Estimates, from a fitted model

For each compound: ML-estimated Debye temperature θ_D [K]; ML-estimated volume per atom V₀ [Å³/atom]; ML-estimated highest phonon frequency ω_max [cm-1]; ML-estimated coefficient of linear thermal expansion [10⁻⁶/K]; ML-estimated modulus of rigidity [gigapascals]
LaRuC: 269 18.29 810 6.9 44
Sm2Ir2Pb: 196 22.3 190 10.7 39
Tb2Fe3Sb5: 264 21.2 220 14.1 43
S0.93O0.08Co0.495Ni0.495: 370 14.77 450 11.0 45
SrIr2P2: 268 18.57 440 9.3 45
Ba5Ga5Ru: 171 30.2 200 20.1 15
Sn0.03Mo0.97S2: 308 17.79 470 7.9 39
CsCo2As2: 247 21.6 310 18.9 31
TiNbS2: 485 15.40 400 10.2 90
CeAl10.35Cu1.65 (space group I4/mmm, #139): 425 17.42 380 15.2 51
Ti3AlBSe: 532 14.77 580 9.9 90
Zr3MnO: 347 16.73 440 9.5 72
CePdSi2: 327 18.94 390 11.9 55
CaFe4As12: 403 16.88 330 11.8 78
TaGaRh (space group P6_3/mmc, #194): 289 15.05 260 9.0 75
ZnCu2Sb2: 253 19.60 200 15.6 29
La5Rh4: 168 25.1 180 12.1 19
ZrP0.84As0.56Se0.5: 390 18.71 360 10.2 66
K3Eu2Tl3O9: 255 16.60 590 13.2 32
Co0.7Fe1.3CrGa (space group F-43m, #216): 422 12.06 260 13.3 73
La0.99Hf0.01Rh3B2: 498 13.60 550 9.0 100
NaAs2SeO8 (space group P2_1/c, #14): 341 13.57 990 19.5 24
CuGa0.9Al0.1Te2: 227 26.9 270 9.5 25
Mn2.66Rh2.5B2Ir2.5: 316 12.25 490 10.1 90
Sr2BiTiO6: 384 13.45 740 10.2 63
F2: 157 15.15 1100 44.1 3.5
EuBi2Pt2 (space group P21/m): 140 24.0 160 13.8 23
Al3B14Pd27: 293 12.03 650 11.8 56
HoIrPd4: 281 16.69 250 9.9 67
OsAs2Dy6: 228 24.6 200 11.4 39
Be3As2: 495 14.31 600 11.1 55
Cu3SnC: 292 13.50 600 13.5 46